Calculated results with some random noise added

compound  symmetry  case  functional  remark  result
wurtzite GaN  P63mc  empty Ga lattice site directly beside Ca at a site normally held by Ga  approximate HSE06  the host may rearrange around Ca_Ga–v_Ga(0); Ca_Ga–v_Ga can rearrange into a lower defect  binding energy of the complex formed via Ca_Ga(-1) + v_Ga(+1) → Ca_Ga–v_Ga(0) 2.11 eV
3C-SiC  -  P_Si-H_i pair  approximate HSE06  -  binding energy (positive if they attract) (P_Si(+1) + H_i(+1) → P_Si–H_i(+2)) -0.28 eV
ferroelectric orthorhombic HfO2  -  N_O-Ta_Hf complex  approximate HSE06  -  binding energy (positive if they attract) (N_O(+1) + Ta_Hf(+1) → N_O–Ta_Hf(+2)) -0.49 eV
diamond cubic Si  -  P substituting for Si next to P replacing a Si atom  approximate HSE06  -  position of the +1/0 level above the VBM 0.13 eV